ML estimates for known or invented materials (not calculations).

Crystal & Theory & γ_int [J/m²] \\
\hline
cadmium telluride (001)–cobalt monosilicide interface & ML-r2SCAN & 1.80 \\
Cd2SeTe (001)–thallium interface & ML-r2SCAN & 0.16 \\
HfPd3 on AlGaSb2(001) & ML-r2SCAN & 0.79 \\
6H-SiC (0001)–ruthenium aluminide interface & ML-r2SCAN & 1.97 \\
ScNiSi on 3C-SiC(001) & ML-r2SCAN & 1.94 \\
aluminum arsenide (110)–Sc3Si5 interface & ML-r2SCAN & 0.37 \\
silicon (110)–MgIr2 interface & ML-r2SCAN & -0.63 \\
gallium arsenide (001)–Zr3Cu4Si2 interface & ML-r2SCAN & 0.27 \\
SiGe (110)–Sc5Sn3 interface & ML-r2SCAN & -0.14 \\
β-Ga2O3 (100)–erbium monosilicide interface & ML-r2SCAN & -4.16 \\
Ga2AsP (110)–tungsten monoboride interface & ML-r2SCAN & 1.85 \\
germanium (111)–niobium nitride interface & ML-r2SCAN & 0.72 \\
MgEr on AlN(000-1) & ML-r2SCAN & 1.03 \\
InGaAs2 (110)–VNi2Ga interface & ML-r2SCAN & 0.73 \\
gallium nitride (0001)–diiron arsenide interface & ML-r2SCAN & 2.19 \\
InGaP2 (110)–TiPt3 interface & ML-r2SCAN & 0.62 \\
silicon (001)–TiNi2Ga interface, with B segregated at the interface & ML-r2SCAN & 0.58 \\
zinc telluride (110)–hafnium dihydride interface & ML-r2SCAN & 0.98 \\
gallium nitride (000-1)–TiIr3 interface & ML-r2SCAN & 1.59 \\
Rh2P on diamond(001) & ML-r2SCAN & 4.36 \\
Ga2AsSb (001)–AuZn interface & ML-r2SCAN & 0.56 \\
indium phosphide (110)–TaIr interface & ML-r2SCAN & 0.96 \\
4H-SiC (0001)–Zr3Ir interface & ML-r2SCAN & 0.67 \\
MoNi3 on Si(111), with segregated Ir & ML-r2SCAN & -0.60 \\